Surrogate-model predictions for materials that may not exist (not first-principles results).

Formula	Space group	Functional	m_e* (DOS) [m_e]
CuTi3Mn2(PO4)6	P1	ML-r²SCAN+U	13.5